Estimates for ideal, clean interfaces

formula	functional	remark	work of separation [J/m2]
Pmc21 InGaN2(100) [wurtzite (11-20)] on F-43m ZnSe(100)	ML-estimated r2SCAN+rVV10	-	1.6
MoB2 (10-14) on a TaB2 (10-12) substrate	ML-estimated r2SCAN+rVV10	-	3.12
TaRu (110) on a CdTe (110) substrate	ML-estimated r2SCAN+rVV10	this method failed a lab check: work of separation	1.79
WSi2 (001) on a Rb2Te (111) substrate	ML-estimated r2SCAN+rVV10	this method failed a lab check: work of separation	0.44
Y4C5 (010) on a Li3P (10-10) substrate	ML-estimated r2SCAN+rVV10	this method failed a lab check: work of separation	1.29
Ru5Si3 (010) on a CaPtF6 (01-12) substrate	ML-estimated r2SCAN+rVV10	this method failed a lab check: work of separation	1.08
HfGe2 (010) on a RbSmO2 (0001) substrate	ML-estimated r2SCAN+rVV10	this method failed a lab check: work of separation	0.45
Ga (010) bonded to tugarinovite-structured MoO2 (100)	ML-estimated r2SCAN+rVV10	this method has passed no lab check, and failed one on pairs that react	1.37
TaGe2 (0001) on a La2O2Se (0001) substrate	ML-estimated r2SCAN+rVV10	this method failed a lab check: work of separation	1.54
AuSn4 (010) on a NaYS2 (10-14) substrate	ML-estimated r2SCAN+rVV10	this method failed a lab check: work of separation	0.59
P21/m ZrSe3(101) on Pnma CuSbS2(001)	ML-estimated r2SCAN+rVV10	-	0.39
Sn (110) on an InSbS3 (001) substrate	ML-estimated r2SCAN+rVV10	this method failed a lab check: work of separation	0.52